These calculated values have been blurred a little, so none is exact

Formula	Space group	Case	Functional	Remark	Result
InGaZnO4	P2/m	one Zn atom in place of a host Ga atom next to the W-on-In substitution, an ordered alloy	approximate HSE06	W_In(+3) may not be converged	charge-conserving binding energy for W_In(+3) + Zn_Ga(-1) → W_In–Zn_Ga(+2) 0.76 eV
monoclinic HfO2	-	C on the O site paired with an extra, interstitial Li atom	approximate HSE06	the host may rearrange around C_O–Li_i(+7); C_O–Li_i(+7) may not be converged; the host may rearrange around C_O(+6); C_O(+6) may not be converged	binding energy (positive if they attract) (Fermi level at the host's own trapped hole's level) -1.25 eV
wurtzite GaN	P63mc	In_Ga substitutional defect as a nearest neighbour of the S-on-N substitution	approximate HSE06	-	neutral complex dissociation energy -0.24 eV
cuprite (Cu2O)	-	single Mg atom replacing Cu in the first coordination shell of the H_i defect	approximate HSE06	the host may rearrange around Mg_Cu–H_i(0)	binding energy (Fermi level at mid-gap) 1.46 eV
w-AlN	-	Li_Al substitution beside Li in place of one Al atom	approximate HSE06	Li_Al–Li_Al(-4) may not be converged; Li_Al–Li_Al can rearrange into a lower defect	fixed-charge binding energy (q = -4) -2.43 eV
4H-SiC	-	single O atom replacing C and a single S atom replacing C on neighbouring sites	approximate HSE06	-	pair binding energy (O_C(0) + S_C(+2) → O_C–S_C(+2)) 1.25 eV
hafnon (HfSiO4)	-	nearest-neighbor pair of a H_i interstitial and a vacancy on the hafnium site	approximate HSE06	the host may rearrange around v_Hf–H_i(+2); the host may rearrange around v_Hf(+1)	pair binding energy at total charge +2 1.82 eV
β-Ga2O3	-	nearest-neighbor pair of interstitial H and substitutional S on the O sublattice	approximate HSE06	-	charge-conserving binding energy for S_O(0) + H_i(+1) → S_O–H_i(+1) 0.41 eV
silicon	-	nearest-neighbour pair of Al substituting for Si and interstitial H	approximate HSE06	-	neutral complex dissociation energy 2.26 eV
monoclinic ZrO2	P21/c	substitutional La on the Zr sublattice next to a H interstitial	approximate HSE06	the host may rearrange around La_Zr–H_i(+2); the host may rearrange around La_Zr(+1)	binding energy of the complex formed via La_Zr(+1) + H_i(+1) → La_Zr–H_i(+2) 0.33 eV
HfZrO4	Pc	substitutional Sr on the Hf site and Ga on the Hf sublattice side by side, an ordered alloy	approximate HSE06	-	binding energy of the complex formed via Ga_Hf(-1) + Sr_Hf(-2) → Ga_Hf–Sr_Hf(-3) 0.03 eV
bulk hexagonal BN	-	B on N's site next to a vacancy of N	approximate HSE06	B_N–v_N(-1) has rearranged away from the named sites	pair binding energy (B_N(-1) + v_N(0) → B_N–v_N(-1)) 1.69 eV
wurtzite ZnO	-	nearest-neighbor pair of substitutional copper on the zinc sublattice and chlorine on the oxygen site	approximate HSE06	-	equilibrium binding energy at the conduction band's bottom 0.7 eV
β-Si3N4	-	C-on-N substitution directly beside the B_Si substitutional defect	approximate HSE06	-	binding energy when E_F lies at the valence band's top 1.37 eV
α-quartz SiO2	-	nearest-neighbor pair of Ge in place of one Si atom and C replacing an O atom	approximate HSE06	C_O–Ge_Si can rearrange into a lower defect	Fermi-level-dependent binding energy at mid-gap 0.2 eV
α-Al2O3	-	Zn_Al substitutional defect adjacent to Hf at a site normally held by Al	approximate HSE06	-	binding energy (positive if they attract) (Fermi level at mid-gap) 0.83 eV
diamond	-	S on C's site next to Si on C's site	approximate HSE06	-	energy released by the reaction S_C(+1) + Si_C(0) → S_C–Si_C(+1) -0.5 eV